Ba4CuHgF12 [Amm2] was studied in ML-HSE06, where its estimated E_g equals 4.4 eV.
Within ML-G0W0 with spin-orbit coupling, Zr2ThO6 [#2] is found to have an estimated E_g of 6.1 eV.
Within ML-HSE06+D3, Fe7AsO13 [#120] is found to have an estimated E_g of 3.0 eV.
Within ML-HSE06, TiAg2GeO5 [#36] is found to have an estimated E_g of 2.6 eV.
Within ML-HSE06, Sc2Zn3As4 [#111] is found to have an estimated E_g of 0.8 eV.
Within ML-HSE06, Ra2Se [Cmcm] is found to have an estimated E_g of 0.0 eV.
Within ML-HSE06, GaSiP [#44] is found to have an estimated E_g of 1.7 eV.
CaGe5As6Se18 [#7] was studied in ML-HSE06, where its estimated E_g equals 1.7 eV.
Within ML-evGW0, Sn16Cd7ZnMg8P32 [#82] is found to have an estimated E_g of 1.9 eV.
CePbLi2Se4 [#1] was studied in ML-HSE06+D3, where its estimated E_g equals 1.1 eV.
Ba15CuSe16 [#8] was studied in ML-HSE06, where its estimated E_g equals 1.1 eV.
Cu2HfI6 [P-1] was studied in ML-HSE06, where its estimated E_g equals 2.3 eV.
Within ML-HSE06, beryllium tungstate [#71] is found to have an estimated E_g of 2.9 eV.
Within ML-HSE06, Re8OsIr [P-3m1] is found to have an estimated E_g of 0.0 eV.
Within ML-HSE06, Co2Ge16Te11 [#62] is found to have an estimated E_g of 0.4 eV.
Within ML-HSE06, Fe2K2OS4 [#60] is found to have an estimated E_g of 2.4 eV.